{"compound": "Hg2TlBr (mercury thallium bromide)", "space_group": "Cmcm, orthorhombic", "method": "ML-r2SCAN+rVV10", "estimated energy gap [eV]": 0.0}
{"compound": "GaAs/Al0.4375Ga0.5625As0.75Sb0.25 on GaAs(001)", "method": "ML-HSE06+SOC", "remark": "this method failed a lab check", "conduction band discontinuity ΔEc (positive if higher in Al0.4375Ga0.5625As0.75Sb0.25) [eV]": 0.3}
{"compound": "TmMg4P2N7", "space_group": "P2_1, monoclinic", "system": "(100) surface, from the bulk band edges", "method": "ML-HSE", "remark": "4f levels left out", "ionisation energy [eV]": 4.3}
{"compound": "Si–La–O–N glass (28.4 at.% Si, 10 at.% La, 41.3 at.% O and 20.3 at.% N)", "method": "an ML model of a learned potential", "density [g/cm3]": 3.8}
{"compound": "Al3Sc(111) on Nb2C(01−11) (anti-CdI2 structure)", "method": "ML-r2SCAN+rVV10", "remark": "this method failed a lab check", "work of separation W_sep [J/m2]": 3.0}
{"compound": "Au(111) in contact with Nb2O5(110)", "method": "ML-r2SCAN+rVV10 with HSE06 band edges", "Ec − EF at the interface [eV]": 1.9}
{"compound": "Ti5In3", "space_group": "P4/ncc", "system": "neutral In vacancy, In-rich", "method": "ML-r²SCAN", "E_form [eV]": 2.4}
{"compound": "GaAl2SI5", "space_group": "P-1", "method": "ML-r2SCAN+rVV10", "effective hole mass [m₀]": 2.4}